Surrogate-model predictions

polar orthorhombic HfO2, substitutional lutetium on the hafnium sublattice paired with a magnesium atom occupying a hafnium site / ML-predicted HSE06 / fixed-charge binding energy for Lu_Hf(-1) + Mg_Hf(+1) → Lu_Hf–Mg_Hf(0): 0.85 eV
hexagonal gallium nitride, complex formed by the Ga vacancy and vanadium in an interstitial position / ML-predicted HSE06 / complex binding energy (E_F at the CBM, energy released on pairing): 3.91 eV
α-Al2O3 in R-3c, Li replacing an Al atom next to substitutional P on the Al sublattice / surrogate HSE06 / binding energy (attraction positive) for Li_Al(0) + P_Al(+2) → Li_Al–P_Al(+2): 0.89 eV
C in Fd-3m, N atom occupying a C site paired with a F interstitial / surrogate HSE06 / binding energy, neutral complex from neutral partners: 5.68 eV